# Neural-network predictions for real and hypothetical materials

At the ML-r2SCAN+rVV10 level, amorphous Ta44La21Hf19Zr16 oxide (remark: a learned potential made the glass) shows a density of 7.52 g/cm³.
At the ML-r²SCAN level, melt-quenched amorphous ZrO2-P2O5-Li2O (molar ratio 88.9:8.3:2.8) (remark: a learned potential made the glass) shows a static dielectric constant of 19.1.
At the ML-r2SCAN+rVV10 with HSE06 band edges level, KCl(110) covered by Cu3Au(111) shows an electron barrier of 2.91 eV.
According to ML-r²SCAN, Sr2Zn5Al5 (space group Pmmm) has a formation energy of -0.22 eV per atom.
According to ML-r2SCAN+rVV10, Sr6La3GeN4 (space group C2/m) has a shear modulus of 18.7 GPa.
At the ML-r²SCAN level, Ni3Cu13 (space group Amm2) shows a shear modulus of 61 GPa.
According to ML-r²SCAN, SrCa7Hf4In8Rh8 (space group I4/mmm) has a bulk modulus of 56 GPa.
According to ML-r2SCAN+rVV10, R-3m Ca2AsI(10-14) on I-42d CuInS2(101) (remark: this method failed a lab check) has a work of separation of 0.79 J/m².